Estimates, from a fitted model

Columns: ML-estimated Debye temperature [kelvins]; ML-estimated thermal conductivity [W/(m K)]; ML-estimated rigidity modulus [GPa]
IrLaSb is 226 4.00 40
InAs₀.₈I₀.₂Se₃ is 168 0.65 12
Ge₃Rh is 347 10.1 57
Sr2Nd2Rh is 154 2.28 12
AlCoNi₂ is 444 65 73
filled skutterudite Co₄LaP₁₂ is 615 9.4 110
Ir₀.₈₄₆Rh₀.₀₅₄Sb₀.₈₄Se is 305 6.5 77
Cu₂ScSi₂ is 458 52 67
TbFeGe₀.₀₆Sn₀.₉₄ (P4/nmm) is 272 2.88 43
Ni₀.₉₃Cr₀.₀₇ is 464 46.5 90
Ge₃Pt₉Zr₂ is 242 6.5 67
Ca₂GaMn₄Sb₅ is 233 1.79 24
PbSb₂Yb₂ is 165 6.0 25
SrFe₂Sb₁.₈P₀.₂ is 237 1.97 31
AuB₆Sn₆ is 373 21.4 64
La₂Mn₃Na₃Sb₅ is 202 1.92 21
Li₀.₈₈Nb₃N₂.₉₄O₁.₀₆ is 457 18.7 120
B₃FeIr₆ is 317 9.9 110
KMnO₉V₃ is 360 2.17 25
BaCuEuO₄ is 345 3.03 53
GeMn₂ is 360 7.0 51
Lu0.85Yb0.15Tl3 is 131 28.3 18
MnZnCu2 is 299 57 41
Ca₂O₈Pd₄Sm is 398 3.90 61